# Approximate values from a learned model (not calculations)

| Compound | Theory | Remark | Effective work function [eV] |
|---|---|---|---|
| Al3Mo on amorphous ZrO2 | ML-r²SCAN | a learned potential made the glass; this method failed a lab check | 3.68 |
| CaTc/a-HfO2 stack, with 7 O/nm² at the interface | ML-r²SCAN | a learned potential made the glass; this method failed a lab check | 3.36 |
| Al3Ti on amorphous HfO2 | ML-r²SCAN | a learned potential made the glass; this method failed a lab check | 3.49 |
| HfMo on amorphous Al2O3 with 2 O/nm² between them | ML-r²SCAN | a learned potential made the glass; this method failed a lab check | 3.79 |
| largely disordered Ti3Ba/a-Al2O3 stack | ML-r²SCAN | a learned potential made the glass; this method failed a lab check | 3.12 |
| Ir3Lu/a-HfO2 stack | ML-r²SCAN | a learned potential made the glass; this method failed a lab check | 4.04 |
| Tl3Rh/a-ZrO2 stack | ML-r²SCAN | a learned potential made the glass; this method failed a lab check | 3.93 |
| Mo3Pb/a-ZrO2 stack | ML-r²SCAN | a learned potential made the glass; this method failed a lab check | 4.22 |
| crystalline ScTiN2/a-SiO2 stack | ML-r²SCAN | a learned potential made the glass; this method failed a lab check | 3.43 |
| Pt3Cu/a-SiO2 stack | ML-r²SCAN | a learned potential made the glass; this method failed a lab check | 4.94 |
| MgTa/a-HfSiO4 stack, with 4.5 O/nm² at the interface | ML-r²SCAN | a learned potential made the glass; this method failed a lab check | 3.77 |
| crystalline Tc3Al on amorphous Al2O3 | ML-r²SCAN | a learned potential made the glass; this method failed a lab check | 4.47 |
| crystalline Fe3Al/a-HfO2 stack, with 2 O/nm² at the interface | ML-r²SCAN | a learned potential made the glass; this method failed a lab check | 4.24 |
| largely disordered La/a-ZrO2 stack | ML-r²SCAN | a learned potential made the glass; this method failed a lab check | 3.56 |
| W3Cr/a-Al2O3 stack | ML-r²SCAN | a learned potential made the glass; this method failed a lab check | 4.05 |
| crystalline TcW/a-HfO2 stack, with 4.5 O/nm² at the interface | ML-r²SCAN | a learned potential made the glass; this method failed a lab check | 4.51 |
| Hf3Nb/a-SiO2 stack | ML-r²SCAN | a learned potential made the glass; this method failed a lab check | 3.73 |
| largely disordered Sc3Ni on amorphous Al2O3 with 2 O/nm² between them | ML-r²SCAN | a learned potential made the glass; this method failed a lab check | 3.35 |
| Tl3Zr on amorphous SiO2 | ML-r²SCAN | a learned potential made the glass; this method failed a lab check | 3.81 |
| MnMg/a-Al2O3 stack | ML-r²SCAN | a learned potential made the glass; this method failed a lab check | 3.36 |
| crystalline CuZn/a-HfSiO4 stack, with 4.5 O/nm² at the interface | ML-r²SCAN | a learned potential made the glass; this method failed a lab check | 5.18 |
| CdRh/a-Al2O3 stack | ML-r²SCAN | a learned potential made the glass; this method failed a lab check | 4.05 |
| CaIr on amorphous HfO2 with 7 O/nm² between them | ML-r²SCAN | a learned potential made the glass; this method failed a lab check | 3.74 |
| TaSi3 on amorphous ZrO2 with 7 O/nm² between them | ML-r²SCAN | a learned potential made the glass; this method failed a lab check | 3.91 |
| Ni3Hf/a-HfSiO4 stack, with 7 O/nm² at the interface | ML-r²SCAN | a learned potential made the glass; this method failed a lab check | 4.75 |
| AuCu on amorphous HfO2 | ML-r²SCAN | a learned potential made the glass; this method failed a lab check | 4.43 |
| FeSb/a-SiO2 stack | ML-r²SCAN | a learned potential made the glass; this method failed a lab check | 4.50 |
| BiRu on amorphous SiO2 | ML-r²SCAN | a learned potential made the glass; this method failed a lab check | 3.93 |
| Ba3Mo on amorphous Al2O3 | ML-r²SCAN | a learned potential made the glass; this method failed a lab check | 3.27 |
| Pd3Pt/a-Al2O3 stack | ML-r²SCAN | a learned potential made the glass; this method failed a lab check | 5.06 |
| crystalline RhW on amorphous ZrO2 with 7 O/nm² between them | ML-r²SCAN | a learned potential made the glass; this method failed a lab check | 5.05 |
| crystalline TiVN2 on amorphous ZrO2 with 4.5 O/nm² between them | ML-r²SCAN | a learned potential made the glass; this method failed a lab check | 5.01 |